Estimated by a model fitted to DFT

We ran surrogate r2SCAN on Lu_C with a neighbouring V_C in charge state +3 in SiC (4H) and found that its migration barrier is 5.21 eV.
We ran surrogate HSE06 on one C atom in place of a host N atom paired with P on the B sublattice at nearest-neighbour distance in h-BN (P63/mmc) and found that its binding energy (attraction positive) for C_N(-1) + P_B(+2) → C_N–P_B(+1) is 3.62 eV.